Approximate values from a learned model for known or invented materials (not simulated directly):

| formula | theory | grain-boundary segregation free energy ΔG_seg [eV] |
|---|---|---|
| tantalum in nickel at 500 K | ML-r2SCAN meta-GGA | -0.52 |
| thallium in copper at 500 K | ML-r2SCAN meta-GGA | -0.75 |
| antimony in iridium at 550 K | ML-r2SCAN meta-GGA | -1.06 |
| C in Ni at 550 K | ML-r2SCAN meta-GGA | -0.82 |